Estimates, from a fitted model

Columns: ML-estimated work function [eV]; ML-estimated elastic modulus E [GPa]; ML-estimated bulk modulus [GPa]; ML-estimated θ_D [kelvin]
ZrS0.66Se1.34: 5.28, 60, 37, 233
Li0.4Pd0.6: 3.61, 100, 100, 281
TlRu2P2: 3.29, 110, 64, 250
Sn5Se8: 4.95, 38, 33, 175
CaS6: 5.07, 29, 20, 244
CoTe (cobalt(II) telluride): 4.93, 110, 80, 266
BiDySeO2: 4.61, 90, 90, 239
Fe2.64Si0.9Te2Ge0.1: 4.57, 71, 48, 240
MgTe3: 4.91, 38, 27, 185
BiTe0.97O0.03Cl: 5.38, 30, 28, 147
La0.1Sr0.9B6: 2.94, 270, 160, 804
SiGe0.9Sn0.1: 4.95, 130, 80, 438
Ca3SrO: 2.88, 39, 31, 268
H6PtCNCl3: 5.17, 16, 14, 201
EuGe4: 3.99, 90, 61, 271
Sr6AlN5: 2.55, 77, 67, 308
SbSCl (antimony sulfochloride): 5.13, 32, 24, 186
FeI: 4.32, 31, 22, 147
LiHGe2N2: 4.75, 80, 47, 404
MgB1.05C0.95: 3.30, 250, 140, 903
Ga2SnS4: 5.24, 49, 31, 252
NiSb2.55Br0.45: 4.65, 90, 72, 232
Ru0.8Co0.2P2: 5.16, 310, 190, 624
ZnH6NOF3: 5.10, 40, 32, 377